Crystal & Space group & Case & Theory & Remark & Transition level below conduction band (+1/0) [eV] \\
\hline
ScVO2(SiO3)2 & P21/c, monoclinic & point defect N_O & ML-HSE06 & further charges may be stable & 3.07 \\
Zn2As2O7 & C2/c, monoclinic & point defect N_O & ML-r2SCAN with HSE06 band edges & further charges may be stable & 3.00 \\
CuZn2InSe4 (copper zinc indium selenide) & I-42m, tetragonal & point defect Zn_Cu & ML-r2SCAN with HSE06 band edges & further charges may be stable & 0.01 \\
Tl2TiO5 (thallium titanium oxide) & Pnma, orthorhombic & point defect C_O & ML-r2SCAN with HSE06 band edges & further charges may be stable & 0.00 \\
SrAlF5 (strontium aluminum fluoride) & C2/c, monoclinic & point defect F_i & ML-HSE06 & further charges may be stable & 8.45 \\
Mg2BeSe3 & Cc & Gd on Mg's site & ML-HSE06 & further charges may be stable; 4f levels left out & 0.59 \\
K2AgNbS4 (potassium silver niobium sulfide) & Fddd, orthorhombic & point defect H_i & ML-HSE06 & further charges may be stable & 1.36 \\
Ca2AgBiSe4 & Fmm2 & Sr on Ca's site & ML-DD-RSH-CAM & further charges may be stable & 1.08 \\
MgSnAs2 (magnesium tin arsenide) & I-42d, tetragonal & point defect Ni_Mg & ML-HSE06 & further charges may be stable & 1.17 \\
Mg3Te2Se & Cc, monoclinic & point defect Al_Mg & ML-r2SCAN+rVV10 with HSE06 band edges & further charges may be stable & 0.28 \\
In3AlO6 (indium aluminum oxide) & R-3, rhombohedral & point defect Sb_O & ML-r2SCAN with HSE06 band edges & further charges may be stable & 0.51 \\
BeSnAsP & I212121 & Mo on Sn's site & ML-DD-RSH-CAM & further charges may be stable & 1.25 \\
AgBi2Se3Cl & P21/m, monoclinic & point defect Sr_Ag & ML-HSE06 & further charges may be stable & 0.00 \\
Cu3ScAl2Se6 & C2 & Mg on Cu's site & ML-r2SCAN with HSE06 band edges & further charges may be stable & 0.12 \\
Mg3W2O9 (magnesium tungsten oxide) & P21/m, monoclinic & point defect W_Mg & ML-HSE06 & further charges may be stable & 1.22 \\
SrWS3 (strontium tungsten sulfide) & Pnma, orthorhombic & point defect Sb_W & ML-HSE06 & further charges may be stable & 0.81 \\
GeS2 & P42/nmc, tetragonal & point defect Sb_Ge & ML-HSE06 & further charges may be stable & 1.05 \\
AgSb2 (silver antimonide) & P21/c, monoclinic & point defect Te_Sb & ML-r2SCAN with HSE06 band edges & further charges may be stable & 0.15 \\
Cs2MgSe2 (cesium magnesium selenide) & Ibam, orthorhombic & point defect Se_Cs & ML-r2SCAN+rVV10 with HSE06 band edges & further charges may be stable & 2.57 \\
SnS2 (tin sulfide) & P-3m1, trigonal & point defect Sb_Sn & ML-HSE06 & further charges may be stable & 0.76 \\
SrLa2Al2O7 (strontium lanthanum aluminum oxide) & I4/mmm, tetragonal & point defect Ti_Al & ML-r2SCAN with HSE06 band edges & further charges may be stable & 0.82 \\
Lu2ZrO5 (lutetium zirconium oxide) & Cmcm, orthorhombic & point defect Nb_Zr & ML-HSE06 & further charges may be stable & 1.77 \\
W2SeO3 & Pm, monoclinic & point defect F_O & ML-r2SCAN+rVV10 with HSE06 band edges & further charges may be stable & 0.52 \\
CaInAlO4 & Cmcm & F on O's site & ML-DD-RSH-CAM & further charges may be stable & 0.51 \\
CaMgSn2Se4 (calcium magnesium tin selenide) & R3m, rhombohedral & point defect In_Mg & ML-r2SCAN+rVV10 with HSE06 band edges & further charges may be stable & 0.57 \\
GaSe (gallium selenide) & P63/mmc, hexagonal & point defect Hg_Se & ML-HSE06 & further charges may be stable & 1.48 \\
Ti3S3N2 & Cmcm, orthorhombic & point defect S_N & ML-HSE06 & further charges may be stable & 0.00 \\
Zn2GeS4 & Pnma & Sb on Ge's site & ML-HSE06 & further charges may be stable & 1.45 \\
Ca3GeO & Pm-3m, cubic & point defect La_Ca & ML-HSE06 & further charges may be stable & 0.00 \\
AgCd2GaSe4 (silver cadmium gallium selenide) & I-42m, tetragonal & point defect Ce_i & ML-HSE06 & further charges may be stable & 0.00 \\
CaSe2O5 & Pbcn, orthorhombic & point defect H_i & ML-r2SCAN with HSE06 band edges & further charges may be stable & 2.07 \\
BaGe4O9 & Pnc2, orthorhombic & point defect O_i & ML-r2SCAN with HSE06 band edges & further charges may be stable & 3.31 \\